ML estimates for known or invented materials (not calculations)

MgS0.125Se0.5625Te0.3125–In0.9375Ga0.0625As0.25P0.75 heterointerface on InP(001)
functional: ML-HSE06 + spin-orbit coupling
remark: this method failed a lab check
hole barrier from the first layer into the second layer: -0.66 eV

InP–CdSe0.5S0.5 heterointerface on InP(001)
functional: ML-HSE06 + spin-orbit coupling
remark: this method failed a lab check
hole barrier from the first layer into the second layer: 0.52 eV

InAs–Al0.875In0.125As heterointerface on InP(110)
functional: ML-HSE06 + spin-orbit coupling
remark: this method failed a lab check
hole barrier from the first layer into the second layer: 0.54 eV

GaAs/In0.875Ga0.125As on GaSb(001)
functional: ML-HSE06 + spin-orbit coupling
remark: this method failed a lab check
hole barrier from the first layer into the second layer: 0.29 eV

Ga0.6875In0.3125As–Al0.6875In0.3125P heterointerface on AlAs0.8125P0.1875(001)
functional: ML-HSE06 + spin-orbit coupling
remark: this method failed a lab check
hole barrier from the first layer into the second layer: 0.98 eV

In0.3125Ga0.6875As0.25Sb0.75–Ga0.5Al0.5Sb heterointerface on Al0.4375Ga0.5625Sb(001)
functional: ML-HSE06 + spin-orbit coupling
remark: this method failed a lab check
hole barrier from the first layer into the second layer: 0.16 eV

GaSb0.625As0.375–In0.4375Al0.375Ga0.1875As0.75Sb0.25 heterointerface on GaAs(001)
functional: ML-HSE06 + spin-orbit coupling
remark: this method failed a lab check
hole barrier from the first layer into the second layer: 0.44 eV

GaP0.3125Sb0.6875/In0.5625Ga0.4375P on InP(001)
functional: ML-HSE06 + spin-orbit coupling
remark: this method failed a lab check
hole barrier from the first layer into the second layer: 0.72 eV

Ga0.5625In0.4375Sb–Ga0.5In0.5Sb heterointerface on In0.125Al0.875Sb(001)
functional: ML-HSE06 + spin-orbit coupling
remark: this method failed a lab check
hole barrier from the first layer into the second layer: -0.02 eV

Hg0.0625Mg0.9375S0.6875Se0.3125–InP heterointerface on Si(001)
functional: ML-HSE06 + spin-orbit coupling
remark: this method failed a lab check
hole barrier from the first layer into the second layer: -1.53 eV

Zn0.0625Mg0.9375S0.5625Se0.4375/In0.25Al0.75As0.875Sb0.125 on InP(001)
functional: ML-HSE06 + spin-orbit coupling
remark: this method failed a lab check
hole barrier from the first layer into the second layer: -1.87 eV

In0.6875Ga0.3125As0.75P0.25–Cd0.8125Zn0.1875S heterointerface on InP(001)
functional: ML-HSE06 + spin-orbit coupling
remark: this method failed a lab check
hole barrier from the first layer into the second layer: 1.22 eV

In0.4375Al0.1875Ga0.375P–GaP0.4375As0.5625 heterointerface on InP(001)
functional: ML-HSE06 + spin-orbit coupling
remark: this method failed a lab check
hole barrier from the first layer into the second layer: -0.42 eV

Hg0.5Zn0.125Mg0.375S0.375Se0.5Te0.125–In0.8125Al0.1875As0.25P0.75 heterointerface on In0.625Al0.375As(001)
functional: ML-HSE06 + spin-orbit coupling
remark: this method failed a lab check
hole barrier from the first layer into the second layer: -0.30 eV

Al0.8125Ga0.1875As0.5625P0.4375–ZnTe0.3125S0.6875 heterointerface on InP(001)
functional: ML-HSE06 + spin-orbit coupling
remark: this method failed a lab check
hole barrier from the first layer into the second layer: 0.06 eV

In0.5Al0.5As0.8125Sb0.1875–In0.75Al0.25As0.1875P0.8125 heterointerface on InP(001)
functional: ML-HSE06 + spin-orbit coupling
remark: this method failed a lab check
hole barrier from the first layer into the second layer: 0.45 eV

In0.5625Al0.0625Ga0.375As–AlSb0.9375As0.0625 heterointerface on In0.375Ga0.625As(001)
functional: ML-HSE06 + spin-orbit coupling
remark: this method failed a lab check
hole barrier from the first layer into the second layer: -0.47 eV

CdTe0.25Se0.75–InP heterointerface on Al0.75Ga0.25Sb(001)
functional: ML-HSE06 + spin-orbit coupling
remark: this method failed a lab check
hole barrier from the first layer into the second layer: -0.23 eV

Al0.5625Ga0.4375As0.9375P0.0625–In0.625Al0.25Ga0.125P heterointerface on GaAs(001)
functional: ML-HSE06 + spin-orbit coupling
remark: this method failed a lab check
hole barrier from the first layer into the second layer: 0.24 eV

Al0.625Ga0.375As0.8125Sb0.1875–InP heterointerface on InP(001)
functional: ML-HSE06 + spin-orbit coupling
remark: this method failed a lab check
hole barrier from the first layer into the second layer: 0.43 eV

Hg0.125Mg0.875S0.1875Se0.5Te0.3125–In0.0625Al0.6875Ga0.25Sb heterointerface on InAs(001)
functional: ML-HSE06 + spin-orbit coupling
remark: this method failed a lab check
hole barrier from the first layer into the second layer: -1.49 eV

ZnTe0.4375S0.5625–Si0.75Ge0.125Sn0.125 heterointerface on GaAs(001)
functional: ML-HSE06 + spin-orbit coupling
remark: this method failed a lab check
hole barrier from the first layer into the second layer: -0.69 eV

InAs–GaSb0.75As0.25 heterointerface on InP(001)
functional: ML-HSE06 + spin-orbit coupling
remark: this method failed a lab check
hole barrier from the first layer into the second layer: -0.48 eV

Al0.5625Ga0.4375As0.75P0.25–AlAs heterointerface on GaAs(001)
functional: ML-HSE06 + spin-orbit coupling
remark: this method failed a lab check
hole barrier from the first layer into the second layer: 0.18 eV